These notes report only estimates from a machine-learned model of what the named methods would give, not calculations or measurements. Some random noise has been added.

The ML-estimated r2SCAN value of the film-substrate work of separation (including relaxation, with the impurity remaining on the surface where it is more stable) for the In(101)-on-N-ended TaN(0001) (tungsten carbide structure) interface carrying C at an areal density of 3.0 nm^-2 (remark: not checked against measurements) is 1.72 J/m².
Applied to B at a site normally held by Si paired with substitutional Fe on the Ge site at nearest-neighbour distance in SiGe (F-43m), ML-estimated HSE06 gives the binding energy (energy released when two neutral defects form a neutral pair) as 0.6 eV.
ML-estimated r2SCAN puts the segregation energy (best interface site versus semiconductor bulk, negative values favour pile-up) for an interstitial Mn atom at the buried interface of VN-covered Si(110) (remark: an idealized interface) at -1.4 eV.
Within ML-estimated HSE06, the neutral-pair binding energy for a pair of adjacent defects in rutile SnO2 comprising an extra Ru atom between lattice sites and one Cr atom in an interstitial position comes to about 0.3 eV.
Density functional theory with ML-estimated HSE06 puts the pair binding energy (neutral charge states, negative if unbound) for a single In atom replacing Zr next to the Mo_Zr substitutional defect in ZrO2 (P21/c) at 1.29 eV.
Density functional theory with ML-estimated HSE06 puts the neutral complex binding energy for the nearest-neighbour configuration of one Mn atom in an interstitial position and a substitutional W atom in silicon at 2.3 eV.
ML-estimated r2SCAN puts the film-substrate work of separation (including relaxation, with the impurity remaining on the surface where it is more stable) for an interface holding H at an areal density of 6.7 nm^-2 between Sn(100) and NbO(110) (niobium monoxide structure) (remark: not checked against measurements) at about 0.8 J/m2.
Evaluating the neutral complex binding energy for a complex of the Co interstitial and an interstitial Ti atom at nearest-neighbour separation in wurtzite ZnO with ML-estimated HSE06 gives about 1.7 eV.
